Machine-learning estimates, not calculations

monoclinic HfO2, Nb_{Hf}-Ni_{Hf} pair | ML-estimated HSE06 | complex binding energy (energy cost of separating the pair) for Fermi level at the conduction band minimum -0.39 eV